Estimates for ideal, clean interfaces

crystal	theory	remark	result
tetragonal Ba3TiS5 (001) on a cubic AlAs (100) substrate	ML-r2SCAN+rVV10	-	work per unit area to separate the interface into two free surfaces 1.55 J/m²
Im-3m W(110) on Fd-3m Ti2C(110)	ML-r2SCAN+rVV10	-	work per unit area to separate the interface into two free surfaces 4.31 J/m²
face-centered cubic Ag (110) on a hexagonal WN (10-10) substrate	ML-r2SCAN+rVV10	-	work per unit area to separate the interface into two free surfaces 1.37 J/m²
P6/mmm YSi2(11-20) on P21212 Pd7Se4(010)	ML-r2SCAN+rVV10	-	work per unit area to separate the interface into two free surfaces 2.58 J/m²
hexagonal NbN (10-10) on a tetragonal MoSi2 (001) substrate	ML-r2SCAN+rVV10	-	work per unit area to separate the interface into two free surfaces 2.03 J/m²
Pm-3m LaPd3(100) on R-3m Sb2Te2Se(0001)	ML-r2SCAN+rVV10	this method failed a lab check: work of separation	work per unit area to separate the interface into two free surfaces 1.41 J/m²
cubic Cs2SnCl6 (110) on a monoclinic ScNbO4 (110) substrate	ML-r2SCAN+rVV10	-	work per unit area to separate the interface into two free surfaces 0.34 J/m²
cubic MgAg (110) on a tetragonal Ta2B (101) substrate	ML-r2SCAN+rVV10	-	work per unit area to separate the interface into two free surfaces 2.77 J/m²
Fm-3m CoSi2(110) on Cmcm V2B3(010)	ML-r2SCAN+rVV10	-	work per unit area to separate the interface into two free surfaces 4.42 J/m²
CrB-type NiB (010) on a cubic ScSe (100) substrate	ML-r2SCAN+rVV10	-	work per unit area to separate the interface into two free surfaces 1.62 J/m²
Ag (001)/NaTaO3 (010) (orthorhombic perovskite structure)	ML-r2SCAN+rVV10	this method failed a lab check: a work of adhesion's change between two substrates	reversible work per unit area to separate the interface into two free surfaces 0.57 J/m²
tetragonal WSi2 (101) on a cubic LaS (100) substrate	ML-r2SCAN+rVV10	-	work per unit area to separate the interface into two free surfaces 2.03 J/m²
CsCl-type NdZn (110) on an orthorhombic PtGeSe (010) substrate	ML-r2SCAN+rVV10	this method failed a lab check: work of separation	work per unit area to separate the interface into two free surfaces 2.01 J/m²
Cr (110)/B-terminated YB2 (0001) (aluminium diboride structure)	ML-r2SCAN+rVV10	this method has passed no lab check, and failed one on pairs that react	reversible work per unit area to separate the interface into two free surfaces 6.17 J/m²
hexagonal V2AlC (0001) on a rhombohedral Pt2Te3 (0001) substrate	ML-r2SCAN+rVV10	-	work per unit area to separate the interface into two free surfaces 2.29 J/m²
hexagonal ScB2 (10-11) on a paraelectric BaAl2O4 (0001) substrate	ML-r2SCAN+rVV10	this method failed a lab check: work of separation	work per unit area to separate the interface into two free surfaces 2.1 J/m²
cubic TiW (111) [bcc (111)] on a fcc Au (100) substrate	ML-r2SCAN+rVV10	-	work per unit area to separate the interface into two free surfaces 3.92 J/m²
trigonal AgScSe2 (10-10) on a trigonal MgBr2 (0001) substrate	ML-r2SCAN+rVV10	-	work per unit area to separate the interface into two free surfaces 0.18 J/m²
cubic MgAl2O4 (110) on a half-Heusler LiAlGe (110) substrate	ML-r2SCAN+rVV10	-	work per unit area to separate the interface into two free surfaces 1.57 J/m²
F-43m ZnS(110) on I41/amd ScVO4(101)	ML-r2SCAN+rVV10	-	work per unit area to separate the interface into two free surfaces 0.62 J/m²
hexagonal CdSe (0001)B on a hexagonal WSe2 (0001) substrate	ML-r2SCAN+rVV10	-	work per unit area to separate the interface into two free surfaces 0.33 J/m²
CsCl-type NdHg (111) on a L12 VIr3 (111) substrate	ML-r2SCAN+rVV10	-	work per unit area to separate the interface into two free surfaces 3.44 J/m²
L12 HfIr3 (111) on a tetragonal ZrAl3 (001) substrate	ML-r2SCAN+rVV10	-	work per unit area to separate the interface into two free surfaces 4.72 J/m²
orthorhombic ZrSi (010) on a tetragonal SnO (001) substrate	ML-r2SCAN+rVV10	this method failed a lab check: work of separation	work per unit area to separate the interface into two free surfaces 1.36 J/m²
β-Mo2N (001) on an orthorhombic Zr3AlN (001) substrate	ML-r2SCAN+rVV10	-	work per unit area to separate the interface into two free surfaces 3.45 J/m²
Cd (0001)/AlF3 (10−10) (rhombohedral trifluoride structure)	ML-r2SCAN+rVV10	this method failed a lab check: a work of adhesion's change between two substrates	reversible work per unit area to separate the interface into two free surfaces 0.24 J/m²
monoclinic HfO2 (10-1) on a scheelite-type SrZnF4 (101) substrate	ML-r2SCAN+rVV10	-	work per unit area to separate the interface into two free surfaces 1.65 J/m²
CsCl-type ThTe (100) on a tetragonal AgLaOS (102) substrate	ML-r2SCAN+rVV10	this method failed a lab check: work of separation	work per unit area to separate the interface into two free surfaces 2.56 J/m²
rutile IrO2 (110) on a hexagonal Mg (10-10) substrate	ML-r2SCAN+rVV10	-	work per unit area to separate the interface into two free surfaces 3.72 J/m²
Cmc21 MoP2(010) on P63/mmc NiSb(10-11)	ML-r2SCAN+rVV10	-	work per unit area to separate the interface into two free surfaces 1.89 J/m²
tetragonal Mo5Si3 (110) on a trigonal TiTe2 (0001) substrate	ML-r2SCAN+rVV10	-	work per unit area to separate the interface into two free surfaces 1.43 J/m²
tetragonal SrTiN2 (001) on an orthorhombic InPO4 (011) substrate	ML-r2SCAN+rVV10	-	work per unit area to separate the interface into two free surfaces 1.43 J/m²